Estimates for ideal, clean interfaces

When FeAl3Si2(100) [Pbcn] on top of CaTi2O4(001) [Cmcm] is calculated with surrogate r2SCAN+rVV10, the work of separation is 2.22 J/m². When the CuAu(101)–TiSi-ended Ti5Si3(10−11) (Mn5Si3 type) interface is calculated with surrogate r2SCAN+rVV10 (remark: this method has passed no lab check, and failed one on pairs that react), the work of separation is 3.16 J/m².